Task: estimate the ML-r2SCAN result for a Co6Mn5Ge(1 0 0) slab [Immm, orthorhombic].
Answer: vacuum work function 4.40 eV